Rough figures, taken from calculations and perturbed at random.

Modelling Hf_{i} diffusion in monoclinic InGaZnO4 (P2/m, monoclinic, ordered crystalline, +4 charge state) (remark: In r2SCAN a form with the displaced host atom further from the guest, or the host further rearranged, lies up to 0.9 eV below the lowest compact form) with approximate HSE06 hybrid DFT, one finds that the Em along [0 1 0] is 2.1 eV.
Applied to an interfacial Pb_Ge or Pb_Si defect in the Si0.5Ge0.5/Si(111) heterostructure (1.95×10¹⁴ cm⁻²) (remark: the alloy is an ordered stand-in), approximate r2SCAN meta-GGA gives the E_rel (Ge site, Si0.5Ge0.5 interior, main interface site = 0) as about 0.12 eV.
We consider C in place of Ge or Si at the interface of Ge on Si0.25Ge0.75(001) (1.59×10¹⁴ per cm²) (remark: the alloy is an ordered stand-in), for which the approximate r2SCAN meta-GGA solute segregation energy ΔE_seg referenced to a bulk-like site in Ge is -0.10 eV.
Our approximate r²SCAN+rVV10 with HSE06 band edges estimate of the conduction band step from MoSSe to HfSeS for the HfSeS/MoSSe vdW heterojunction is about -1.5 eV.
For La incorporated on the Hf sublattice complexed with N incorporated on the O sublattice in monoclinic ordered Hf0.5Zr0.5O2 (Pc, monoclinic, alloy in an ordered configuration), the approximate HSE06 hybrid DFT trap level Et − Ev (+2/0) is 2.4 eV.
The approximate r²SCAN with HSE06 band edges p-SBH for a Ti5Si3 contact on Si(110), with segregated Bi (remark: this method failed its lab check) is 0.72 eV.
We report the approximate r2SCAN meta-GGA solute segregation energy ΔE_seg referenced to a bulk-like site in Ge for substitutional Ga on Ge or Si sites at the Si0.5Ge0.5/Ge(001) interface (0.78×10¹⁴ cm⁻²) (remark: the alloy is an ordered stand-in) as about 0.06 eV.
Density functional theory with approximate HSE06 hybrid DFT puts the association energy (neutral pair from neutral constituents, energy cost of separating the pair) for C on O's site next to interstitial H in monoclinic ZrO2 (P21/c) at about 3.7 eV.
The approximate HSE06 hybrid DFT number for the trap level Et − Ev (0/-1) of Cl incorporated on the C sublattice complexed with P incorporated on the Si sublattice in 4H-SiC (P63mc, hexagonal) is about 3.19 eV.
The W_sep (unrelaxed) that approximate r2SCAN meta-GGA assigns to RhTi/a-SiO2 (remark: a learned potential made the glass) is 2.0 J/m².
Evaluating the valence band step from Cu2HgSiSe4 to AlInN2 for Pmc21 AlInN2(010) [wurtzite (10-10)] on Pmn21 Cu2HgSiSe4(110) with approximate r²SCAN+rVV10 with HSE06 band edges gives about -0.52 eV.
This section concerns FeAs2(010) covered by SiGe(110), whose conduction band step from FeAs2 to SiGe in approximate r²SCAN+rVV10 with HSE06 band edges is about 0.74 eV.
In the case of diffusion of the S_{N}-V_{N} complex in AlN (+2 charge state) (remark: The guest and the vacancy have formal charges of one sign, so they may repel, and be kept together only by the definition), the migration energy barrier Em parallel to the (0 0 1) plane from approximate r2SCAN meta-GGA is 4.1 eV.
